Estimates from a network trained on simulations for materials that may not exist (not simulated directly).

ML-r2SCAN+rVV10 run on barium cadmium selenide (Ba2CdSe3) [Pnma] finished: predicted lowest direct bandgap = 2.13 eV
ML-HSE run on ordered CsRbHf0.5Zr0.5Cl5F [C2/c] finished: predicted lowest direct bandgap = 5.07 eV